Machine-learning estimates for materials that may not exist (not simulated directly)

With ML-r²SCAN and r²SCAN+rVV10, we obtain for CeTeI2 [P-1, triclinic] an electronic polarisability of 27.9 Å³ per formula unit.
With ML-r²SCAN+U and HSE06, we obtain for RhAlCa3O6 [R-3c, rhombohedral] an electronic polarisability of 14.9 Å³ per formula unit.
Calculations on SnZrNi2Bi2 [I-42d] with ML-r2SCAN meta-GGA yield an electronic polarisability of 29.3 Å³ per formula unit.
With ML-HSE06 hybrid DFT, we obtain for C34H28O16 [P-1, triclinic] an electronic polarisability of 35.4 Å³ per formula unit.
With ML-r2SCAN meta-GGA, we obtain for HgZn2Be3Te6 [R-3c, rhombohedral] an electronic polarisability of 52.6 Å³ per formula unit.
Calculations on RhRbGeSe4 [P21, monoclinic] with ML-r²SCAN and r²SCAN+rVV10 yield an electronic polarisability of 30.1 Å³ per formula unit.
With ML-r²SCAN+U and PBEsol+U, we obtain for Na3NiF6 [P21/c] an electronic polarisability of 9.0 Å³ per formula unit.
With ML-HSE06 hybrid DFT, we obtain for Ca4Sr3Ra3O10 [Pca21, orthorhombic] an electronic polarisability of 38.3 Å³ per formula unit.
Calculations on Sn3Mn5Ca3As12O44 [P-1, triclinic] with ML-HSE06 hybrid DFT yield an electronic polarisability of 62.3 Å³ per formula unit.
Calculations on RbGeNbO5 [P21/c, monoclinic] with ML-HSE06 hybrid DFT yield an electronic polarisability of 12.9 Å³ per formula unit.
Calculations on Al2GeSe4 [P-3m1] with ML-r2SCAN meta-GGA yield an electronic polarisability of 28.4 Å³ per formula unit.
With ML-r²SCAN+U and PBEsol+U, we obtain for FeSb2Te5 [P-1, triclinic] an electronic polarisability of 50.7 Å³ per formula unit.
Calculations on Lu2La4S9 [I-43m, cubic] with ML-r2SCAN meta-GGA yield an electronic polarisability of 59.3 Å³ per formula unit.
Calculations on OsMgCa3O6 [R-3c, rhombohedral] with ML-PBEsol+U yield an electronic polarisability of 17.8 Å³ per formula unit.
With ML-r2SCAN meta-GGA, we obtain for YAlPd2O7 [P4/mcc] an electronic polarisability of 19.3 Å³ per formula unit.
Calculations on KH3AsO3F [P21/c] with ML-HSE06 hybrid DFT yield an electronic polarisability of 8.3 Å³ per formula unit.
With ML-r²SCAN and PBEsol+U, we obtain for CrScMgS4 [Imma, orthorhombic] an electronic polarisability of 22.9 Å³ per formula unit.
With ML-HSE06 hybrid DFT, we obtain for EuH2 [Pnma, orthorhombic] an electronic polarisability of 5.77 Å³ per formula unit.
Calculations on GaKGe2O6 [C2/c, monoclinic] with ML-HSE06 hybrid DFT yield an electronic polarisability of 12.1 Å³ per formula unit.
Calculations on CaSr4Te5 [P1, triclinic] with ML-r²SCAN and r²SCAN+rVV10 yield an electronic polarisability of 53.0 Å³ per formula unit.
With ML-r²SCAN+U and HSE06, we obtain for NiWF6 [R-3] an electronic polarisability of 8.1 Å³ per formula unit.
With ML-PBEsol+U, we obtain for IrNiSr3O6 [R-3c, rhombohedral] an electronic polarisability of 22.2 Å³ per formula unit.
Calculations on MgSiAs2 [I-42d, tetragonal] with ML-r²SCAN and r²SCAN+rVV10 yield an electronic polarisability of 16.2 Å³ per formula unit.
Calculations on Ca5TeSO11 [Cc] with ML-HSE06 hybrid DFT yield an electronic polarisability of 22.9 Å³ per formula unit.